Estimated by a model fitted to DFT

- Si in Fd-3m, Al migration by the interstitial mechanism, diamond-cubic, charge -1: ML-estimated HSE06 migration energy 1.08 eV
- bixbyite In2O3 in Ia-3, Mg at a site normally held by In and a single K interstitial on neighbouring sites: surrogate HSE06 (remark: shallow levels aren't counted) position of the +1/0 level above the VBM 0.41 eV
- zinc-blende InP in F-43m, Lu on In's site next to interstitial vanadium (V, which isn't a vacancy): ML-HSE binding energy (positive if they attract) (between neutral defects) 0.21 eV
- zinc-blende SiGe in F-43m, interstitial C as a nearest neighbour of Cu on the Si sublattice, an ordered alloy: ML-HSE06 equilibrium binding energy at the valence band's top 1.02 eV
- α-Al2O3, iron replacing an aluminum atom paired with iodine in place of one oxygen atom: estimated HSE06 binding energy for E_F pinned at mid-gap 1.01 eV
- Ga2O3 in C2/m, Br_O-V_O pair carrying total charge +1, β-phase: surrogate r2SCAN long-range migration barrier 3.58 eV
- diamond-cubic Ge in Fd-3m, nearest-neighbor pair of a Co interstitial and B in place of one Ge atom: estimated HSE06 neutral binding energy 1.14 eV
- zircon, ZrSiO4, W occupying one Zr site adjacent to substitutional In on the Si site: estimated HSE06 binding energy (positive if they attract) (In_Si(-1) + W_Zr(+1) → In_Si–W_Zr(0)) 0.63 eV
- wurtzite AlN, nearest-neighbor pair of a Sc_Al substitution and Mg in place of one Al atom: ML-HSE06 (remark: shallow levels aren't counted) transition level below conduction band (0/-1) 4.88 eV
- MgO in Fm-3m, K migration by the vacancy mechanism, rock-salt, on Mg's site, paired with a vacancy of Mg, charge -3: ML-HSE06 migration energy 2.24 eV
- GaN, Mn atom at an interstitial site, q = +3, wurtzite: ML-estimated r2SCAN energy barrier for diffusion (excluding formation) 1.33 eV
- rutile SnO2 in P42/mnm, F_O-W_Sn pair: ML-predicted HSE06 (remark: shallow levels aren't counted) transition level below conduction band (+3/+2) 1.01 eV